Tm4In (space group Fmmm) | ML-DFT-r2SCAN | volume 28.4 Å^3/atom
Ti₅Re₄Hg₃ (space group P4/mmm) | ML-r²SCAN+rVV10 | volume 16.6 Å^3/atom